Hf3Ge (space group I-4) by ML-r2SCAN → E$_{form}$ -0.5 eV atom⁻¹
MnCrSi$_4$ (space group #180) by ML-r2SCAN → resistivity ρ at 300 K 70 uOhm cm
MgCaGe (space group #62), H$_{\mathrm{i}}$ by ML-DD-RSH-CAM (remark: further charges may be stable) → (-/0) charge transition level above the VBM 0.0 eV
AlAs/ZnS$_{1-x}$Se$_x$ (x = 0.8125), pseudomorphic on ZnS(001) by ML-HSE06 + SOC (remark: this method failed a lab check) → valence band lineup (AlAs measured from ZnS$_{0.1875}$Se$_{0.8125}$) 0.6 eV
Ta$_6$Nb$_5$Hf (space group #123) by ML-r2SCAN → resistivity ρ at 300 K 31 uOhm cm
In$_x$Ga$_{1-x}$As (x = 0.625)/ZnS$_{1-x}$Te$_x$ (x = 0.625), pseudomorphic on InP(110) by ML-HSE06 + SOC (remark: this method failed a lab check) → valence band lineup (In$_{0.625}$Ga$_{0.375}$As measured from ZnS$_{0.375}$Te$_{0.625}$) 0.4 eV
PdSeO (space group P21/c) by ML-r2SCAN+rVV10 → incompressibility 55 GPa
Mo$_2$NaTmO$_8$ (space group #13) by ML-r2SCAN → incompressibility 76 GPa
GaInAg$_2$O$_4$ (space group #164), Sn$_{\mathrm{In}}$ by ML-r2SCAN with HSE06 band edges (remark: further charges may be stable) → (0/+) charge transition level above the VBM 1.7 eV
MgTeF$_6$ (space group #12) by ML-HSE06 → predicted bandgap 5.5 eV
stack of two TiOBr monolayers by ML-r2SCAN+rVV10 (remark: this method failed a lab check) → work of separation 0.23 J m-2
Fm-3m PbTe(100) on Pnma BaSi2O5(100) by ML-r2SCAN+rVV10 with HSE06 band edges → valence band lineup (PbTe measured from BaSi$_2$O$_5$) 2.9 eV
ordered In$_{0.5}$Al$_{0.5}$P (space group #115), Ni$_{\mathrm{i}}$ by an ML model of the study of a defect (r2SCAN, against HSE06's band edges) (remark: further charges may be stable) → formation energy of the defect with the Fermi level at mid-gap, under growth conditions that favour it 1.7 eV
VZnC (space group I4/mmm) by ML-r2SCAN → resistivity ρ at 300 K 26 uOhm cm
Al15Ga5Sb4As16 (space group I-4) by ML-r2SCAN+rVV10 → predicted bandgap 1.5 eV
TaTi$_2$La$_2$KO$_{10}$ (space group #99) by ML-HSE06 → predicted bandgap 3.6 eV
Fe$_{59}$Co$_{20}$La$_{16}$Al$_5$ glass (at.%) by ML-r2SCAN (remark: a learned potential made the glass) → formation energy per atom (E$_{form}$) 0.1 eV atom⁻¹
amorphous Cu$_{28}$Ge$_{50}$Se$_{22}$ (at.%) by ML-r2SCAN (remark: a learned potential made the glass) → total dielectric constant (electronic + ionic) 22
SnSe$_2$ (0001) [P$\bar{3}$m1]/CaTiO$_3$ (010) [Pnma] interface by ML-r2SCAN+rVV10 with HSE06 band edges → valence band lineup (SnSe$_2$ measured from CaTiO$_3$) 0.5 eV
S$_{16}$H$_8$I$_2$Si$_2$O$_2$ (space group #14) by ML-r2SCAN+rVV10 → effective mass of electrons 4 m₀
amorphous Ni$_8$C$_{52}$N$_{13}$O$_{27}$ (at.%, 2.733 g/cc) by ML-r2SCAN+rVV10 (remark: a learned potential made the glass) → E 274 GPa
MgS/In$_x$Al$_{1-x}$As (x = 0.6875), pseudomorphic on InP(001) by ML-HSE06 + SOC (remark: this method failed a lab check) → conduction band lineup (In$_{0.6875}$Al$_{0.3125}$As measured from MgS) -0.8 eV
PtPdAg$_4$Na$_6$F$_{18}$ (space group #164) by ML-HSE06 → predicted bandgap 1.9 eV
TaRu on Ge(111) by ML-r2SCAN with HSE06 band edges (remark: this method failed a lab check) → Schottky barrier to the conduction band 0.6 eV
Ni$_3$PdRb (space group #107), V$_{\mathrm{Ni}}$ (q = 0), Ni-rich by ML-r2SCAN → formation energy E$_f$ 0.2 eV
CaCd$_2$P$_2$ (0001) [P$\bar{3}$m1]/BaZnF$_4$ (010) [Cmc2$_1$] interface by ML-r2SCAN+rVV10 with HSE06 band edges → valence band lineup (CaCd$_2$P$_2$ measured from BaZnF$_4$) 5.3 eV
Cu$_3$TaS$_4$ (110) [P$\bar{4}$3m]/Ta$_3$N$_5$ (001) [Cmcm] interface by ML-r2SCAN+rVV10 with HSE06 band edges → valence band lineup (Cu$_3$TaS$_4$ measured from Ta$_3$N$_5$) 0.1 eV
TmTl (111) [Pm$\bar{3}$m] on top of GaPO$_4$ (10$\bar{1}$0) [P3$_1$21], lattice match 3 by ML-r2SCAN+rVV10 with HSE06 band edges (remark: this method failed a lab check; 4f levels left out) → Schottky barrier to the conduction band 0.6 eV
BaSrTi$_2$O$_6$ (100) [I4mm] [perovskite (110)]/NaH (100) [Fm$\bar{3}$m] interface by ML-r2SCAN+rVV10 with HSE06 band edges → valence band lineup (BaSrTi$_2$O$_6$ measured from NaH) -1.2 eV
amorphous Ge$_{22}$Sb$_{14}$Te$_{64}$ (at.%) by ML-r2SCAN+rVV10 (remark: a learned potential made the glass) → formation energy per atom (E$_{form}$) 0.0 eV atom⁻¹
cubic strontium magnesium molybdate by ML-r2SCAN → hole effective mass 1.9 m₀
Li2Ge (space group P6/mmm), (21-30) surface by ML-PBEsol → surface energy σ 0.7 J m-2